Estimated by a model fitted to DFT

Q: What does ML-estimated r2SCAN+rVV10 give for Pm-3m SrTl(100) on Fd-3m LaRh2(100)?
A: The work of separation is 2.2 J/m².

Q: What does ML-estimated r2SCAN+rVV10 give for rhombohedral NaInS₂(101̄4) deposited on fluorite CaF₂(110)?
A: The work of separation is 0.7 J/m².

Q: What does ML-estimated r2SCAN+rVV10 give for hexagonal Hf₅Si₃(101̄1) deposited on bcc Ta(110)?
A: The work of separation is 3.9 J/m².

Q: What does ML-estimated r2SCAN+rVV10 give for C15 HfMo₂(110) deposited on monoclinic ScNbO₄(110) (remark: this method failed a lab check: work of separation)?
A: The work of separation is 2.3 J/m².

Task: estimate the ML-estimated r2SCAN+rVV10 result for I4/mcm Pt3Ge(101) on Im-3m V(111).
Answer: work of separation 5.3 J/m²

Q: What does ML-estimated r2SCAN+rVV10 give for pyrite-type PdAs₂(110) deposited on cubic ZnGa₂O₄(110) (remark: this method failed a lab check: work of separation)?
A: The work of separation is 1.2 J/m².

Q: What does ML-estimated r2SCAN+rVV10 give for hexagonal Zn(0001) deposited on orthorhombic PtGe(001)?
A: The work of separation is 1.7 J/m².

Q: What does ML-estimated r2SCAN+rVV10 give for bcc W(110) deposited on tetragonal BaNb₄O₆(100)?
A: The work of separation is 3.6 J/m².

Task: estimate the ML-estimated r2SCAN+rVV10 result for tetragonal CuAl₂(110) deposited on L12 HfIr₃(111).
Answer: work of separation 4.8 J/m²

Q: What does ML-estimated r2SCAN+rVV10 give for cubic V₃Sb(100) deposited on rock-salt NaI(100) (remark: this method failed a lab check: work of separation)?
A: The work of separation is 0.5 J/m².

Q: What does ML-estimated r2SCAN+rVV10 give for cubic Nb₃Sn(110) deposited on tetragonal HfO₂(100) (remark: this method failed a lab check: work of separation)?
A: The work of separation is 2.4 J/m².

Task: estimate the ML-estimated r2SCAN+rVV10 result for hexagonal HfB₂(101̄1) deposited on orthorhombic W₂C(101).
Answer: work of separation 4.3 J/m²